Surrogate-model predictions for materials that may not exist (not calculations)

With ML-r2SCAN, we obtain for CoRh5Sb4 in P4/mmm, tetragonal a C33 of 252 GPa.
With ML-r2SCAN, we obtain for MgRh(100) in Pnma, orthorhombic an isotropic surface stress f (tensile positive) of 1.4 N/m.
Calculations on MgIn2SiAs4 in I-42m, tetragonal (at T = 300 K) with ML-r2SCAN+rVV10 yield a τ_median of heat-conducting phonons of 91 ps.
Calculations on lanthanum arsenate (LaAsO4) in P-1, triclinic with ML-r2SCAN+rVV10 yield a C33 of 162 GPa.